* Sr2CdUO6 [#14]: ML-r2SCAN and HSE06 total IR intensity 7689 km/mol
* Ti3Co2Ge4 [#12]: ML-r2SCAN meta-GGA square root of the mean-square Fermi velocity 1.99 ×10⁵ m/s